Surrogate-model predictions

compound & symmetry & case & method & remark & result \\
\hline
ceria (CeO2) & Fm-3m & Zn-on-Ce substitution paired with one Be atom in place of a host Ce atom at nearest-neighbour distance & surrogate HSE06 & shallow levels aren't counted & transition level below conduction band (0/-1) 2.36 eV \\
monoclinic HfO2 & - & complex of a Mg_Hf substitution and manganese at a hafnium site & ML-HSE06 & shallow levels aren't counted & transition level above valence band (-4/-5) 5.55 eV \\
bulk 2H-WS2 & - & diffusing Si interstitials with charge 0 & ML-predicted HSE06 & - & migration energy 0.86 eV \\
diamond cubic Si & - & nearest-neighbor pair of an O atom at an interstitial site and Re on the Si site & estimated HSE06 & - & pair binding energy for a Fermi level at the valence band's top 0.26 eV \\
cubic Y2O3 & Ia-3 & complex of the C_O substitutional defect and substitutional F on the O site at nearest-neighbour separation & surrogate HSE06 & shallow levels aren't counted & location of ε(+2/+1) above the valence band edge 2.87 eV \\
wurtzite GaN & - & Sc at a site normally held by Ga next to substitutional Ti on the Ga site & ML-HSE06 & - & binding energy (positive if they attract) (between neutral defects) 0.13 eV \\
alpha-CaF2 & - & nearest-neighbor pair of Sc on the Ca site and S substituting for F & estimated HSE06 & shallow levels aren't counted & +5/+4 ionization level above the VBM 0.42 eV \\
crystalline InGaZnO4, with Ga and Zn ordered in rows & - & extra, interstitial hydrogen atom next to a potassium interstitial & ML-HSE06 & - & energy lowering upon pairing, H_i(+1) + K_i(+1) → H_i–K_i(+2) -0.15 eV \\
bulk hexagonal BN & - & Mg_B-Re_B complex & surrogate HSE06 & - & binding energy (positive if they attract) (between neutral defects) 3.12 eV \\
zinc-blende GaP & - & Ge_int^+2 & ML-estimated HSE06 & - & kinetic barrier to long-range diffusion 1.39 eV \\
cubic diamond (C) & - & C at an interstitial site adjacent to Ga occupying one C site & ML-predicted HSE06 & - & complex binding energy, Ga_C(-1) + C_i(0) → Ga_C–C_i(-1) 1.52 eV \\
Hf0.5Zr0.5O2 in hafnia's polar orthorhombic form, with Hf and Zr in alternate (001) planes & - & Ga on the Hf sublattice adjacent to B at a site normally held by Hf & ML-estimated HSE06 & - & binding energy (attraction positive) for B_Hf(-1) + Ga_Hf(-1) → B_Hf–Ga_Hf(-2) 0.31 eV \\
4H-SiC & P63mc & single As atom replacing Si and substitutional Al on the C site on neighbouring sites & ML-HSE06 & - & binding energy, neutral complex from neutral partners 3 eV \\
CdTe & F-43m & interstitial Co diffusion, zinc-blende, charge +2 & estimated r2SCAN & - & migration barrier 0.43 eV \\
wurtzite ZnO & P63mc & Fe on Zn's site next to interstitial H & ML-estimated HSE06 & shallow levels aren't counted & transition level above valence band (+2/+1) 1.03 eV \\
orthorhombic Si2N2O & - & substitutional gallium on the silicon sublattice next to zirconium on the silicon site & surrogate HSE06 & shallow levels aren't counted & -1/-2 level relative to the VBM 6.33 eV \\